Estimates for ideal, clean interfaces

{"compound": "nickel monoaluminide (110)/Sr-terminated strontium zirconate (010) (orthorhombic perovskite type)", "method": "ML-estimated r2SCAN+rVV10", "remark": "this method failed a lab check: a work of adhesion's change between two substrates", "work of separation (WoS) [J m-2]": 1.1}
{"compound": "SrTl (111)/YPt3 (110) stack", "method": "ML-estimated r2SCAN+rVV10", "work of interfacial separation [J m-2]": 3}
{"compound": "niobium phosphide (101)/beryllium (0001) stack", "method": "ML-estimated r2SCAN+rVV10", "work of interfacial separation [J m-2]": 2.8}
{"compound": "titanium digermanide (111)/titanium disilicide (010) (Cmcm) stack", "method": "ML-estimated r2SCAN+rVV10", "work of interfacial separation [J m-2]": 2.7}
{"compound": "nickel monoaluminide (110)/actinium (110) stack", "method": "ML-estimated r2SCAN+rVV10", "work of interfacial separation [J m-2]": 2.1}
{"compound": "hexagonal carbon (0001)/CaAgP (10-10) stack", "method": "ML-estimated r2SCAN+rVV10", "remark": "this method failed a lab check: work of separation", "work of interfacial separation [J m-2]": 0.4}
{"compound": "Bi(0001) on LaOCl(001) (matlockite structure)", "method": "ML-estimated r2SCAN+rVV10", "remark": "this method failed a lab check: a work of adhesion's change between two substrates", "work of separation (WoS) [J m-2]": 0.3}
{"compound": "Fd-3m YNi2(111) on Pm-3m SrTl(111)", "method": "ML-estimated r2SCAN+rVV10", "work of interfacial separation [J m-2]": 1.9}
{"compound": "strontium dialuminate (100)/magnesium fluoride (101) stack", "method": "ML-estimated r2SCAN+rVV10", "work of interfacial separation [J m-2]": 0.9}
{"compound": "cerium (001)/titanium monoboride (210) (FeB type)", "method": "ML-estimated r2SCAN+rVV10", "remark": "this method has passed no lab check, and failed one on pairs that react", "work of separation (WoS) [J m-2]": 3}
{"compound": "IrGe4 (10-10)/CaCd2P2 (10-11) stack", "method": "ML-estimated r2SCAN+rVV10", "remark": "this method failed a lab check: work of separation", "work of interfacial separation [J m-2]": 1.2}
{"compound": "triiron aluminide (111)/tantalum triselenide (001) stack", "method": "ML-estimated r2SCAN+rVV10", "work of interfacial separation [J m-2]": 2.1}